In place of calculations or measurements, all entries below give a machine-learned model's estimate of what the named method would yield. Some random noise has been added.

According to ML-estimated HSE06 hybrid DFT, the association energy (positive means attraction) for neutral pair from neutral constituents for a pair made of an Al monovacancy and a substitutional vanadium impurity at the Al site in wurtzite aluminum nitride equals 5.09 eV.
In the ML-estimated HSE06 hybrid DFT description of a pair made of a hydrogen-for-antimony substitution and an oxygen-for-antimony substitution in gallium antimonide (GaSb), the E<sub>bind</sub> (neutral defects, positive = bound) is 1.3 eV.
Note that the ML-estimated HSE06 hybrid DFT complex binding energy (neutral defects, energy released on pairing) for a complex of interstitial N and C at the Ge position (N_i–C_Ge) in rutile GeO2 (P42/mnm) is 2.66 eV.
Density functional theory with ML-estimated HSE06 hybrid DFT puts the binding energy of the complex for neutral defects (positive = bound) for a Fe interstitial defect adjacent to an Al-for-B substitution in hexagonal boron nitride at about 1.7 eV.
The ML-estimated HSE06 hybrid DFT result for the pairing energy (isolated defects minus complex) for neutral pair from neutral constituents of O(i)-Ta(Si) in zircon (ZrSiO4) is 4.5 eV.
Applied to the vacancy–C complex (V_B–C_B) in cubic BAs, ML-estimated HSE06 hybrid DFT gives the E_bind (> 0 is attractive) for neutral defects as about 1.5 eV.
For the W–Fe complex ($\mathrm{W_{i}}$–$\mathrm{Fe_{Zn}}$) in zinc telluride (ZnTe), we find the ML-estimated HSE06 hybrid DFT association energy for neutral defects (positive if bound) to be about 2.03 eV.
[ML-estimated HSE06 hybrid DFT] The binding energy of the complex for neutral pair from neutral constituents (positive means attraction) for a complex of a Sb-for-O substitution and a Na interstitial defect in corundum (Al₂O₃) is 4.16 eV.
Result for Ta on Si's site next to interstitial Cl in 3C-SiC (F-43m), ML-estimated HSE06 hybrid DFT level, complex binding energy (positive if bound) for neutral defects: 2.3 eV.
Question: For a vacancy of O next to Pt on Sn's site in rutile SnO2 (P42/mnm), what is the binding energy of the complex (isolated defects minus complex) for neutral defects in ML-estimated HSE06 hybrid DFT? Answer: 1.7 eV.
For a vacancy of P next to Nb on In's site in zinc-blende InP (F-43m), the ML-estimated HSE06 hybrid DFT complex binding energy (> 0 is attractive) for neutral defects is about 0.55 eV.
The binding energy (positive if they attract) (between neutral defects) for a pair made of scandium on the silicon site and an interstitial scandium atom in 4H-silicon carbide (#186), according to ML-estimated HSE06 hybrid DFT, is about 3.48 eV.
The predicted binding energy E_b (neutral defects, isolated defects minus complex) for a nearest-neighbor Ca_{Zr}–V_{O} pair in zircon (ZrSiO4), using ML-estimated HSE06 hybrid DFT, is 6.6 eV.
Evaluating the binding energy for neutral defects (> 0 is attractive) for Br$_{\mathrm{O}}$-F$_{\mathrm{i}}$ in rhombohedral AlLaO$_3$ (R$\bar{3}$c, #167) with ML-estimated HSE06 hybrid DFT gives about 4.1 eV.
The ML-estimated HSE06 hybrid DFT data give the binding energy (positive if they attract) (between neutral defects) for In on Ti's site next to Pt on Ti's site in anatase TiO2 (I41/amd) as about 0.7 eV.
[ML-estimated HSE06 hybrid DFT] The pair binding energy (neutral pair from neutral constituents, positive if bound) for a pair made of Au at an interstitial site and Nb at an interstitial site in A-La2O3 is 3.55 eV.
For interstitial Au next to interstitial Pt in wurtzite BeO (P63mc), ML-estimated HSE06 hybrid DFT gives the binding energy (positive if they attract) (between neutral defects) as about 4.3 eV.
As for the Mn_i–B_i pair in zircon (ZrSiO4), the binding energy E_b (neutral defects, energy released on pairing) with ML-estimated HSE06 hybrid DFT comes out at about 1.0 eV.
